Properties predicted by machine learning for possibly hypothetical materials:

ML-DFT (r2SCAN) run on Os5Se6 [Cmme] finished: shear modulus = 38.1 GPa
ML-r2SCAN+rVV10 run on tetragonal Ba₂XeF₈ [P4/mnc] finished: estimated band gap = 2.30 eV
ML-DFT (r2SCAN) run on Li2ZnSnTe4 [Pmn21] (remark: without LO-TO splitting) finished: top optical phonon = 321 cm-1
ML-DFT (r2SCAN) run on tetragonal SiRh₂Bi₂ [P4/nmm], (001)-oriented surface finished: surface energy = 0.21 J/m2
ML-r2SCAN+rVV10 run on trigonal Bi₂Ba₉S₆ [P3̄1m], (213̄0)-oriented surface finished: ionization energy = 2.84 eV
ML-r2SCANh run on orthorhombic UAgS₃ [Pnma] finished: electronic permittivity = 8.8
ML-DFT (r2SCAN) run on Lu3W on amorphous SiO2 (remark: a learned potential made the glass; this method failed a lab check) finished: effective work function = 3.28 eV
ML-G0W0 with spin-orbit coupling run on tetragonal ThLu₃S₈ [I4₁/a] finished: estimated band gap = 2.12 eV
ML-r2SCAN+rVV10 run on orthorhombic Nb₂BaRb₂O₇ [Fmm2], (102)-oriented surface finished: ionization energy = 4.60 eV
ML-DD-RSH-CAM run on orthorhombic Zn₂CdSe₃ [Fdd2], Se_Cd (remark: further charges may be stable) finished: transition level above valence band (+1/0) = 0.77 eV
ML-DFT (r2SCAN) run on Na5SiP3 [P21/c] finished: static permittivity = 13.2
ML-DFT (r2SCAN) run on ferroelectric orthorhombic HfO₂, Nb_Hf (remark: further charges may be stable) finished: transition level above valence band (0/-1) = 4.17 eV
ML-RPBE run on tetragonal Cu₄ThSi₃ [P4/mmm], (110)-oriented surface finished: adsorption energy of CH3 by RPBE = 0.48 eV
ML-r2SCAN+rVV10 run on amorphous Ge/Si-doped Ta₂O₅ (8 cation % Ge and 6 cation % Si) (remark: a learned potential made the glass) finished: formation energy = -2.93 eV/atom
ML-r2SCAN+U run on triclinic TiPt₃O₈ [P1̄] finished: hole mass = 2.81 m_e
an ML model of a dielectric-dependent hybrid+SOC run on junction between PbTiO₃ and KSbO₃ grown on CaTiO₃(001) (remark: this method failed a lab check) finished: electron barrier from the first layer into the second = -2.10 eV